Machine-learning estimates, not calculations

{"formula": "tetragonal YSi2(101)/Li(110) interface", "xc": "ML-predicted r²SCAN+rVV10", "work of separation W_sep [J/m²]": 1.76}
{"formula": "YbHg(110)/WSi2(101) interface", "xc": "ML-predicted r²SCAN+rVV10", "work of separation W_sep [J/m²]": 2.42}
{"formula": "Ca4Bi2O(001)/SnSe2(0001) interface", "xc": "ML-predicted r²SCAN+rVV10", "work of separation W_sep [J/m²]": 0.78}
{"formula": "Ag3Sn(100)/B6As(01-12) interface", "xc": "ML-predicted r²SCAN+rVV10", "remark": "this method failed a lab check: work of separation", "work of separation W_sep [J/m²]": 2.01}
{"formula": "P4/mmm TiAlN2(001) [rock salt (100)] on P-6m2 InSe(0001)", "xc": "ML-predicted r²SCAN+rVV10", "remark": "this method failed a lab check: work of separation", "work of separation W_sep [J/m²]": 0.82}
{"formula": "InGaP2(100) [zincblende (110)]/AlGaN2(100) [wurtzite (11-20)] interface", "xc": "ML-predicted r²SCAN+rVV10", "work of separation W_sep [J/m²]": 1.34}
{"formula": "Co2MnSn(100)/Au(100) interface", "xc": "ML-predicted r²SCAN+rVV10", "work of separation W_sep [J/m²]": 3.62}
{"formula": "film of Rh(001) on Mo2C(111)", "xc": "ML-predicted r²SCAN+rVV10", "remark": "this method has passed no lab check, and failed one on pairs that react", "work of separation W_sep [J/m²]": 4.53}
{"formula": "Au(111)/YNi2(100) interface", "xc": "ML-predicted r²SCAN+rVV10", "work of separation W_sep [J/m²]": 3.06}
{"formula": "WC(11-20)/tetragonal ZrO2(100) interface", "xc": "ML-predicted r²SCAN+rVV10", "remark": "this method failed a lab check: work of separation", "work of separation W_sep [J/m²]": 2.44}
{"formula": "TiGe2(010)/MgNb2O6(100) interface", "xc": "ML-predicted r²SCAN+rVV10", "remark": "this method failed a lab check: work of separation", "work of separation W_sep [J/m²]": 0.75}
{"formula": "P-6m2 WN(0001) on P3221 SiO2(10-11)", "xc": "ML-predicted r²SCAN+rVV10", "remark": "this method failed a lab check: work of separation", "work of separation W_sep [J/m²]": 3.06}